Rough figures, taken from calculations and perturbed at random

approximate HSE06 predicts that Al on Ga's site next to Sc on Ga's site in wurtzite GaN (P63mc) has an E$_{b}$ for neutral pair from neutral constituents (isolated defects minus complex) of 0.21 eV.
approximate HSE06 gives vacancy-mediated phosphorus diffusion on the nitrogen sublattice in β-Si$_{3}$N$_{4}$ (P6$_{3}$/m) (singly positive) (remark: At the highest saddle the closed shell isn't the lowest electronic state) a migration barrier along [0 0 1] of 4.91 eV.
approximate HSE06 predicts that the gallium–nitrogen complex (Ga$_\text{Al}$–N$_\text{i}$) in AlN has a trap level E$_{t}$ − E$_{v}$ (3−/−) of 5.07 eV.
approximate HSE06 gives the barium–indium complex (BaHf–InHf) in monoclinic HfO$_{2}$ (remark: the host may rearrange around Ba_Hf–In_Hf(0); the host may rearrange around Ba_Hf(+1); a lower state of Ba_Hf(+1) may be missing) an E$_{b}$ for Ba$_\text{Hf}$[+] + In$_\text{Hf}$[−] → (Ba$_\text{Hf}$-In$_\text{Hf}$)[0] (isolated defects minus complex) of 0.79 eV.